- CaSbF5 (C2/c): ML-hybrid DFT (HSE06) optical permittivity ε_opt 2.3
- monoclinic BaGa2Si2O8 (C2/c), K_Ba: ML-DD-RSH-CAM (remark: further charges may be stable) (0/1−) CTL above the VBM 2.5 eV
- monoclinic Nb2Ir3Ru5S12O8 (P21/c): ML-DFT (r2SCAN) ΔEf -1.1 eV per atom
- GeY4O7 (Pmn21), (010) surface: ML-DFT (r2SCAN) VBM depth below vacuum 5.5 eV
- trigonal CsAu3Te2 (P-3m1): ML-hybrid DFT (HSE06) predicted band-gap energy 1.9 eV
- tetragonal SrZnGa2Al (I-4m2), (100)-oriented surface: ML-DFT (r2SCAN) H adsorption energy (r2SCAN) -0.4 eV
- tetragonal SrPdNiSi2 (P4/nmm): ML-DFT (r2SCAN) bulk modulus 106 GPa
- junction between AlxGa1−xAs (x = 0.875) and In0.375Al0.5Ga0.125As0.875P0.125, coherently strained to (001)-oriented GaAs: ML-HSE06 with spin–orbit coupling (remark: this method failed a lab check) VBO (Al0.875Ga0.125As − In0.375Al0.5Ga0.125As0.875P0.125) -0.3 eV
- junction between ZnxCd1−xSe (x = 0.6875) and Si1−xGex (x = 0.625), coherently strained to (110)-oriented ZnSe0.8125Te0.1875: ML-HSE06 with spin–orbit coupling (remark: this method failed a lab check) CBO (Si0.375Ge0.625 − Zn0.6875Cd0.3125Se) 0.0 eV
- BL HfTiTe4: ML-r2SCAN+rVV10 (remark: this method failed a lab check) separation work 0.34 J/m2
- monolayer BiOI contacted by In(101): ML-r2SCAN+rVV10 unrelaxed interfacial cleavage energy 0.3 J/m2
- tetragonal Ta5CrMn4 (P4/mmm): ML-DFT (r2SCAN) bulk modulus 249 GPa
- junction between InAs1−xPx (x = 0.5) and In0.875Al0.0625Ga0.0625P, coherently strained to (001)-oriented InAs: ML-HSE06 with spin–orbit coupling (remark: this method failed a lab check) CBO (In0.875Al0.0625Ga0.0625P − InAs0.5P0.5) 0.3 eV
- tetragonal AgBa4Ga2Al8O18Br3 (P42nm): ML-DFT (r2SCAN) predicted band-gap energy 3.5 eV
- MgCu4Ag (F-43m), (111) surface: ML-DFT (PBEsol) electron work function 4.4 eV
- ZrV2CrO10 (R-3c): ML-hybrid DFT (HSE06) predicted band-gap energy 3.1 eV